Estimates, from a fitted model

# ML-estimated total thermal conductivity [W/(m K)]; ML-estimated bulk modulus [GPa]; ML-estimated elastic modulus E [GPa]
Si0.5Ti0.5F4 = 2.54 17.8 44.8
LiLuW2O8 = 3.05 121 112
CsEuHBr2 = 1.08 19.8 27.8
HoPd2P1.92Si0.08 = 20.9 131 144
trititanium tetranitride = 7.1 252 372
Na2ZrSeO6 = 2.87 112 172
orthorhombic SrB2Ru2 (Fddd) = 14.2 148 175
lithium bismuth oxide Li9BiO6 = 2.31 70 112